compound & symmetry & method & result \\
\hline
Cs₇La₂₈NpIn₇Te₂₉ & No. 166 & ML-r²SCAN+rVV10 & plasma frequency ω_p 1.09 eV \\
Sr₆NiGa (011) & No. 38 & ML-DFT (r2SCAN) & work function φ 2.53 eV \\